Surrogate-model predictions for known or invented materials (not calculations):

With an ML model of a learned potential, we obtain for amorphous As36Si11S53 a mass density of 2.7 g cm⁻³.